These calculated values have been blurred a little, so none is exact.

The approximate DFT (r2SCAN) segregation energy (from the interior of Al0.25Ga0.75N) for substitutional Sb on the N site at the Al₀.₂₅Ga₀.₇₅N/GaN(0001) interface (2.85×10¹⁴ per cm²) is about -0.46 eV.
Modelling gallium replacing germanium or silicon at the interface of Si₀.₅Ge₀.₅ grown on (001)-oriented germanium (1.55×10¹⁴ per cm²) (remark: the alloy is an ordered stand-in) with approximate hybrid DFT (HSE06), one finds that the segregation energy (from the interior of Si0.5Ge0.5) is about -0.13 eV.
We report the approximate DFT (r2SCAN) segregation energy (from the interior of GaN) for a substitutional B impurity (Al or Ga site) at the AlN/GaN(0001) interface (2.85×10¹⁴ per cm²) as about 0.02 eV.
The entry for Zn in place of Ge or Si at the interface of Si0.5Ge0.5 on Ge(001) (1.55×10¹⁴ per cm²) (remark: the alloy is an ordered stand-in) records the approximate hybrid DFT (HSE06) segregation energy (from the interior of Si0.5Ge0.5) as -0.5 eV.
Approximate DFT (r2SCAN) segregation energy (from the interior of Si0.25Ge0.75) for C in place of Ge or Si at the interface of Ge on Si0.25Ge0.75(001) (0.79×10¹⁴ per cm²) (remark: the alloy is an ordered stand-in): about 0.0 eV.
The predicted segregation energy (from the interior of AlN) for B in place of Al or Ga at the interface of AlN on GaN(0001) (2.85×10¹⁴ per cm²), using approximate DFT (r2SCAN), is about -0.14 eV.
Note that the approximate DFT (r2SCAN) segregation energy (from the interior of Al0.25Ga0.75As) for substitutional P on the As site at the Al₀.₂₅Ga₀.₇₅As/GaAs(001) interface (0.78×10¹⁴ per cm²) is -0.03 eV.
